| Compound | Symmetry | Case | Theory | Remark | Result |
|---|---|---|---|---|---|
| MgPtZn | #63 | (011) facet | ML-r²SCAN | - | surface energy 1.2 J/m2 |
| CaSiO3 | #2 | - | ML-r²SCAN | - | electronic permittivity by r2SCAN 2.8 |
| PdMnGe2O7 | #5 | - | ML-r2SCAN+U and HSE06 | - | electronic permittivity 5.0 |
| Sr5P3H | #193 | at 300 kelvin | ML-r²SCAN | - | isotopically pure lattice thermal conductivity 1.5 W/(m K) |
| MgSe | #186 | V_Se center | ML-DD-RSH-CAM | further charges may be stable | transition level above valence band (0/-1) 4.5 eV |
| non-crystalline Ge-Se-Si (39 at.% Se and 18 at.% Si, balance Ge) | - | - | ML-HSE | a learned potential made the glass | estimated gap without tail states 1.7 eV |
| Ga4B2O3F9 | #2 | - | ML-HSE | - | estimated band gap 4.2 eV |
| non-crystalline silicon strontium hafnium lanthanum oxide (Si0.32Sr0.27Hf0.22La0.19O1.635) | - | - | ML-r2SCAN+rVV10 | a learned potential made the glass | density 5.3 g/cm³ |
| Pt3CTe | #139 | - | ML-r2SCAN+rVV10 | - | estimated band gap 0.0 eV |
| SiGe(100) covered by Pd2Ga | - | - | ML-r2SCAN with HSE06 band edges | this method failed a lab check | electron barrier 0.8 eV |
| K4Mn3InO8 | P-1 | (101) surface, from the bulk band edges | ML-HSE | - | ionization energy 3.9 eV |
| Rb2ZrSeS2 | #63 | - | ML-r2SCAN and r2SCAN+rVV10 | - | static dielectric constant 11 |
| Sc4Ti2AlCuO2 | #123 | - | ML-r²SCAN | - | formation energy -1.4 eV/atom |
| Pd6NiCo | #123 | - | ML-r²SCAN | - | plasma frequency 5.7 eV |
| Y2Ni2In | P4/mbm | - | ML-r²SCAN | - | plasma frequency 3.8 eV |
| Ru2S3O12 | P6_3/m | dysprosium substituting for ruthenium | ML-r2SCAN with HSE06 band edges | further charges may be stable; 4f levels left out | transition level above valence band (0/-1) 2.4 eV |